Surrogate-model predictions

## P42/mnm MoO2(100) on P6422 TaSi2(0001)
ML-predicted r²SCAN+rVV10 results
work of separation: 2.21 J/m²

## cubic ZrC(100)/tetragonal TaMoN(001)
ML-predicted r²SCAN+rVV10 results
work of separation: 1.68 J/m²

## Fm-3m AcH2(111) on Immm V3B4(001)
ML-predicted r²SCAN+rVV10 results
work of separation: 1.99 J/m²

## cubic CoSi2(111)/hexagonal MoC(11-20)
ML-predicted r²SCAN+rVV10 results
work of separation: 3.42 J/m²

## cubic DyH2(110)/tetragonal TiAl(110)
ML-predicted r²SCAN+rVV10 results
work of separation: 1.71 J/m²

## P213 PdGa(110) on P213 RhSi(100)
ML-predicted r²SCAN+rVV10 results
work of separation: 2.69 J/m²

## I4/mcm CuAl2(110) on R-3m BaNiF6(11-20)
ML-predicted r²SCAN+rVV10 results
remark: this method failed a lab check: work of separation
work of separation: 3.87 J/m²

## cubic TiRu(110)/hexagonal Cd(0001)
ML-predicted r²SCAN+rVV10 results
work of separation: 2.36 J/m²